According to ML-r²SCAN+rVV10, BL CdBr2 (SG #166) (remark: this method failed a lab check) has a work of separation of 0.185 J/m².
According to ML-r²SCAN+rVV10, bilayer PbBr2 (remark: this method failed a lab check) has a work of separation of 0.200 J/m².
According to ML-r²SCAN+rVV10, bilayer BiOI (remark: this method failed a lab check) has a work of separation of 0.270 J/m².
At the ML-r²SCAN+rVV10 level, bilayer MgVAsBr (remark: this method failed a lab check) shows a work of separation of 0.279 J/m².
At the ML-r²SCAN+rVV10 level, bilayer TaS3 (remark: this method failed a lab check) shows a work of separation of 0.345 J/m².
At the ML-r²SCAN+rVV10 level, bilayer VRuS4 (remark: this method failed a lab check) shows a work of separation of 0.378 J/m².
According to ML-r²SCAN+rVV10, bilayer VS2Br2 (remark: this method failed a lab check) has a work of separation of 0.220 J/m².
According to ML-r²SCAN+rVV10, bilayer CdIn2S4 (remark: this method failed a lab check) has a work of separation of 0.435 J/m².
According to ML-r²SCAN+rVV10, bilayer LiSnPO3F(OH) (remark: this method failed a lab check) has a work of separation of 0.539 J/m².
At the ML-r²SCAN+rVV10 level, bilayer LiCoI4O12 (remark: this method failed a lab check) shows a work of separation of 0.648 J/m².
At the ML-r²SCAN+rVV10 level, bilayer CrTe (remark: this method failed a lab check) shows a work of separation of 0.410 J/m².
At the ML-r²SCAN+rVV10 level, bilayer GeTeCl (remark: this method failed a lab check) shows a work of separation of 0.223 J/m².